Pa migration by the vacancy mechanism in Rb3SrCaPaTe6 (space group P21) (charge: 1, path: the easiest) was studied in ML-r2SCAN+rVV10 on a learned potential's paths, where its migration barrier Em equals 1.7 eV. Within ML-r2SCAN, Ni-Ta-Y glass (16 at.% Ta and 5 at.% Y, balance Ni) (remark: a learned potential made the glass; the modulus is about 15% above a fully relaxed glass's) is found to have a Young's modulus of 126 GPa. Ti6C5Sb (space group R3m, no. 160) was studied in ML-r2SCAN, where its estimated bandgap energy equals 0.0 eV. MoSSe monolayer (Se side down)/Ti2CCl2 was studied in ML-r2SCAN+rVV10 with HSE06 band edges (remark: this method failed a lab check), where its n-type barrier height equals 1.1 eV. Within ML-HSE06, Cl on O's site in Ba2P2CO9 (space group P-1) (remark: further charges may be stable) is found to have a charge-state transition level (+1/0) referenced to the VBM of 3.9 eV. Within ML-r2SCAN+rVV10, Sb6H12Cl4Hg2N4 (space group Fddd, no. 70) is found to have a mh* of 0.9 m_0. Within ML-r2SCAN, a single copper impurity atom in vanadium (V) (space group P63/mmc, no. 194) is found to have a solution energy relative to the elemental solute of 0.3 eV. H in an interstitial position (H_i) in AlIn4AsP4 (space group Pmm2, no. 25) (in the growth regime where the defect forms most readily) was studied in ML-r2SCAN with HSE06 band edges (remark: further charges may be stable), where its midgap formation energy equals 1.7 eV.